Q: What does ML-hybrid DFT (HSE06) give for SrSeF6 (space group R-3, #148)?
A: The estimated energy band gap is 5.85 eV.

Task: estimate the ML-DFT (r2SCAN) result for Cr2InNa3Te6 (space group Pnma, #62).
Answer: estimated energy band gap 0.53 eV

Task: estimate the ML-DFT (r2SCAN) result for the Zn3W4(01-12) surface (space group R-3m, #166).
Answer: workfunction 4.45 eV

Task: estimate the ML-r2SCAN+rVV10 with HSE06 band edges result for a P substitutional on S in NbAgCs2S4 (space group Fddd, #70) (remark: further charges may be stable).
Answer: (-/0) thermodynamic transition level above the valence band edge 1.52 eV